Wherever a method is named below, the value is a machine-learned estimate of what it would give, not a calculation or measurement. Some random noise has been added.

For reference, the surrogate HSE06 binding energy (positive if they attract) (between neutral defects) for the Re_Zn-H_i associate in ZnTe is 2.4 eV.
Estimated binding energy (positive if they attract) (between neutral defects) for the lithium-magnesium pair (Li_Zn–Mg_Ga) in InGaZnO4 (P2/m, compositionally ordered alloy) (surrogate HSE06): about 0.6 eV.
The complex binding energy (energy cost of separating the pair) for neutral pair from neutral constituents obtained with surrogate HSE06 for hydrogen in an interstitial position adjacent to vanadium in an interstitial position in monoclinic hafnium oxide is 1.8 eV.
Modelling a vacancy on the titanium sublattice neighboring titanium-site tin in tetragonal strontium titanium oxide with surrogate HSE06, one finds that the binding energy (positive if they attract) (between neutral defects) is -0.47 eV.
The surrogate HSE06 number for the binding energy of the complex for neutral pair from neutral constituents (isolated defects minus complex) of a N vacancy adjacent to a Zn interstitial defect in c-BN is 7.1 eV.
Result for a gold-for-zinc substitution paired with a vanadium-for-zinc substitution in indium gallium zinc oxide (P2/m, an ordered alloy), surrogate HSE06 level, Eb (positive = bound) for neutral defects: 2.9 eV.
For interstitial Cr next to a Zn vacancy in cubic zinc selenide, surrogate HSE06 gives the binding energy Eb for neutral defects (positive = bound) as 5.32 eV.
